Task: estimate the ML-r²SCAN result for Co4TeS3 (Pnma).
Answer: highest phonon frequency ω_max 386 1/cm

Task: estimate the ML-r2SCAN+rVV10 result for Ca2STe (R-3m, no. 166).
Answer: highest phonon frequency ω_max 300 1/cm

Task: estimate the ML-r²SCAN result for holmium thiophosphate (I41/acd, no. 142).
Answer: highest phonon frequency ω_max 607 1/cm

Q: What does ML-r²SCAN give for AlGeTe3 (R-3, no. 148)?
A: The highest phonon frequency ω_max is 307 1/cm.